Within ML-r²SCAN+rVV10, amorphous phosphorus aluminum oxynitride (P0.58Al0.42O1.151N0.62) (remark: a learned potential made the glass) is found to have an elastic modulus (E) of 128 GPa.
Within ML-r²SCAN+rVV10, amorphous Sn44Si36In20 oxide (remark: a learned potential made the glass) is found to have an elastic modulus (E) of 94 GPa.
amorphous La0.38Ta0.38Ti0.24O2 was studied in ML-r²SCAN+rVV10 (remark: a learned potential made the glass), where its elastic modulus (E) equals 91 GPa.
amorphous Hf93P7 oxynitride with 5% N was studied in ML-r²SCAN+rVV10 (remark: a learned potential made the glass), where its elastic modulus (E) equals 144 GPa.
amorphous Ca0.76B0.15Ti0.05C0.04 was studied in ML-r2SCAN (remark: a learned potential made the glass; the modulus is about 15% above a fully relaxed glass's), where its elastic modulus (E) equals 20.3 GPa.
Within ML-r2SCAN, amorphous Ni0.79W0.21 (remark: a learned potential made the glass; the modulus is about 15% above a fully relaxed glass's) is found to have an elastic modulus (E) of 153 GPa.
amorphous Al67Y26Sc7 oxynitride with 12% N was studied in ML-r²SCAN+rVV10 (remark: a learned potential made the glass), where its elastic modulus (E) equals 136 GPa.
amorphous Ta0.75Si0.16Zr0.09O2.38 was studied in ML-r²SCAN+rVV10 (remark: a learned potential made the glass), where its elastic modulus (E) equals 88 GPa.
amorphous Zn50Ga22Zr15Al13 oxide was studied in ML-r²SCAN+rVV10 (remark: a learned potential made the glass), where its elastic modulus (E) equals 105 GPa.
Within ML-r²SCAN+rVV10, amorphous Al0.68P0.23La0.09O1.73 (remark: a learned potential made the glass) is found to have an elastic modulus (E) of 104 GPa.
Within ML-r²SCAN+rVV10, amorphous Ta44Bi33B14N9 oxide (remark: a learned potential made the glass) is found to have an elastic modulus (E) of 65 GPa.
Within ML-r2SCAN, amorphous Ni0.59Co0.33B0.08 (remark: a learned potential made the glass; the modulus is about 15% above a fully relaxed glass's) is found to have an elastic modulus (E) of 135 GPa.
Within ML-r2SCAN, amorphous Zr69P23Cu8 (remark: a learned potential made the glass; the modulus is about 15% above a fully relaxed glass's) is found to have an elastic modulus (E) of 112 GPa.
Within ML-r²SCAN+rVV10, amorphous Si51Hf25Al24 oxide (remark: a learned potential made the glass) is found to have an elastic modulus (E) of 89 GPa.
Within ML-r²SCAN+rVV10, amorphous Zr0.32Nb0.32Lu0.26Y0.1O1.98 (remark: a learned potential made the glass) is found to have an elastic modulus (E) of 111 GPa.
Within ML-r2SCAN, amorphous Fe0.61B0.17Co0.16Ni0.06 (remark: a learned potential made the glass; the modulus is about 15% above a fully relaxed glass's) is found to have an elastic modulus (E) of 167 GPa.